These calculated values have been blurred a little, so none is exact.

We consider a Hf substitutional on Si neighboring an As substitutional on Si in alpha-quartz SiO2, for which the approximate HSE06 metastable donor level (+/0) below Ec is 3.06 eV.
Estimated transition level (5+/4+) above Ev for Cd on Ga's site next to P on N's site in wurtzite GaN (P63mc) (remark: Cd_Ga–P_N(+5) can rearrange into a lower defect; Cd_Ga–P_N(+5) may not be converged; Cd_Ga–P_N(+4) can rearrange into a lower defect; Cd_Ga–P_N(+4) may not be converged; Cd_Ga–P_N can rearrange into a lower defect) (approximate HSE06): 0.49 eV.
For a Zr substitutional on La neighboring a Si substitutional on La in A-La2O3 (remark: the host may rearrange around Si_La–Zr_La(0); a level of Zr_La(0) may be missing), the pairing energy for neutral defects (> 0 is attractive) at the approximate HSE06 level of theory is 0.53 eV.
The approximate r2SCAN+rVV10 with HSE06 band edges number for the band offset VBM(bottom layer) − VBM(top layer) of the 2D heterostructure Ca(OH)2/GeSe (remark: this method failed a lab check: barrier for holes) is 0.9 eV.
System: AlAs0.1875P0.5Sb0.3125/GaAs on GaAs(001); functional: approximate HSE06 + spin-orbit coupling; band offset CBM(second layer) − CBM(first layer): -0.03 eV.
Property: pairing energy for (N_{O}–P_{Ge})^{+} formed from N_{O}^{0} + P_{Ge}^{+} (> 0 is attractive); system: a P substitutional on Ge neighboring a N substitutional on O in α-quartz GeO2 (P3_121, no. 152); approximate r2SCAN value: about 0.1 eV.
If you need the pairing energy for (vanadium_{Si}–V_{C})^{+} formed from vanadium_{Si}^{0} + V_{C}^{+} (> 0 is attractive) for a C vacancy neighboring a vanadium substitutional on Si in 4H-SiC, approximate HSE06 gives 1.93 eV.
Checked the approximate r2SCAN triple acceptor level (2-/3-) above Ev for a Ga vacancy neighboring a N substitutional on As in GaAs and got 0.74 eV.
For the AlAs/GaAs(001) heterostructure with an interfacial As atom replaced by N (1.56×10¹⁴ per cm²), we find the approximate r2SCAN dopant energy at the interface relative to that in bulk AlAs to be -0.04 eV.
Method: approximate r2SCAN; property: dopant energy at the interface relative to that in bulk In0.5Al0.5P; structure: Ge replacing Al, Ga or In at the interface of In0.5Al0.5P grown on (001) In0.5Ga0.5P (1.55×10¹⁴ per cm²); value: 0.03 eV.
Approximate r2SCAN predicts the energy change on moving the impurity from bulk silicon to the interface for zinc substituted for germanium or silicon at the interface of Si0.5Ge0.5 grown on Si(001) (1.69×10¹⁴ per cm²) (remark: the alloy is an ordered stand-in) to be -0.49 eV.
[approximate r2SCAN] The dopant energy at the interface relative to that in bulk InP for Cu_i at the In0.5Al0.5As/InP(001) heterointerface (0.72×10¹⁴ per cm²) is about -0.01 eV.
With exchange and correlation described by approximate r2SCAN with hybrid band edges, the band offset CBM(insulator) − CBM(semiconductor) for the a-La0.9Si0.1O1.55/GaAs interface (remark: a learned potential made the glass; this method failed its lab check) is 2.20 eV.
Method: approximate HSE06; property: Em (3D); structure: Sb migration by the interstitial mechanism in ZnTe (F-43m, zinc-blende, charge -1) (remark: The final single points moved r2SCAN's barrier by +0.14 eV, so it depends on the k-points, or on which electronic state a run finds); value: about 1.04 eV.
The approximate r2SCAN+rVV10 with HSE06 band edges result for the band offset VBM(film) − VBM(substrate) of ZnS(100) [F-43m]/PbSb2O6(10-12) [P-31m] is about 0.7 eV.
What does approximate HSE06 give for the transition level (6+/4+) above Ev of a S substitutional on O neighboring an Al substitutional on Ga in beta-Ga2O3 (remark: Al_Ga–S_O(+6) can rearrange into a lower defect; Al_Ga–S_O(+6) may not be converged; the host may rearrange around Al_Ga–S_O(+4); the host may rearrange around Al_Ga–S_O(+6))? 0.31 eV.
The value we adopt for the approximate HSE06 transition level (2+/0) below Ec of a B substitutional on Si neighboring a B substitutional on Si in 4H-SiC (remark: the host may rearrange around B_Si–B_Si(+2); at or just beyond a band edge in HSE06) is 3.63 eV.
